Estimates for ideal, clean interfaces

Fm-3m K2Pt(111) on Fm-3m CaF2(111) / estimated r2SCAN+rVV10 / ideal work of separation (W_sep): 0.27 J m⁻²
YPt3(110)/monoclinic MoO2(100) / estimated r2SCAN+rVV10 / ideal work of separation (W_sep): 2.1 J m⁻²
NbP(001)/TiSi2(010) (Cmcm) / estimated r2SCAN+rVV10 / ideal work of separation (W_sep): 4.14 J m⁻²
La2BiO2(101)/PdTe2(0001) / estimated r2SCAN+rVV10 / ideal work of separation (W_sep): 0.92 J m⁻²
BeAl2O4(100)/PbI2(0001) [4H polytype] / estimated r2SCAN+rVV10 / ideal work of separation (W_sep): 0.36 J m⁻²
NiGe(101)/Sc5Ge3(0001) / estimated r2SCAN+rVV10 / ideal work of separation (W_sep): 3.04 J m⁻²
ThRh3(111)/Ba3P2O8(0001) / estimated r2SCAN+rVV10 (remark: this method failed a lab check: work of separation) / ideal work of separation (W_sep): 1 J m⁻²
V3Ge(110)/LaCuO3(10-14) / estimated r2SCAN+rVV10 / ideal work of separation (W_sep): 6.16 J m⁻²
GeSe(001)/BaF2(110) / estimated r2SCAN+rVV10 / ideal work of separation (W_sep): 0.21 J m⁻²
Pmc21 AlGaN2(100) [wurtzite (11-20)] on F-43m BN(110) / estimated r2SCAN+rVV10 / ideal work of separation (W_sep): 1.35 J m⁻²
LiZn(111)/Ba3SnO(111) / estimated r2SCAN+rVV10 / ideal work of separation (W_sep): 1.04 J m⁻²
SrMoO4(101)/RbF(100) / estimated r2SCAN+rVV10 / ideal work of separation (W_sep): 0.47 J m⁻²
LuMg(110)/monoclinic Al2O3(100) / estimated r2SCAN+rVV10 (remark: this method failed a lab check: work of separation) / ideal work of separation (W_sep): 0.83 J m⁻²
Pd(100)/ScPt3(100) / estimated r2SCAN+rVV10 / ideal work of separation (W_sep): 4.89 J m⁻²
Fm-3m Pb(110) on C2/m CuAl(11-2) / estimated r2SCAN+rVV10 / ideal work of separation (W_sep): 1.73 J m⁻²
GdGaO3(001)/InF3(01-12) / estimated r2SCAN+rVV10 / ideal work of separation (W_sep): 2.09 J m⁻²
β-W(110)/PtTe(0001) / estimated r2SCAN+rVV10 / ideal work of separation (W_sep): 2.27 J m⁻²
In(110)/ZnIn2Te4(001) / estimated r2SCAN+rVV10 (remark: this method failed a lab check: work of separation) / ideal work of separation (W_sep): 0.89 J m⁻²
HoS(100)/Pd4S(110) / estimated r2SCAN+rVV10 / ideal work of separation (W_sep): 2.54 J m⁻²
RbN3(001)/RbTbSe2(10-14) / estimated r2SCAN+rVV10 / ideal work of separation (W_sep): 0.5 J m⁻²
P213 CoSi(100) on P63/mmc LaSeF(10-12) / estimated r2SCAN+rVV10 (remark: this method failed a lab check: work of separation) / ideal work of separation (W_sep): 1.12 J m⁻²
PbI2(0001)/BaS(100) / estimated r2SCAN+rVV10 / ideal work of separation (W_sep): 0.25 J m⁻²
NbO(100)/YCuO2(11-22) / estimated r2SCAN+rVV10 (remark: this method failed a lab check: work of separation) / ideal work of separation (W_sep): 2.33 J m⁻²
Nb(110)/PbF2(111) / estimated r2SCAN+rVV10 (remark: this method failed a lab check: work of separation) / ideal work of separation (W_sep): 1.6 J m⁻²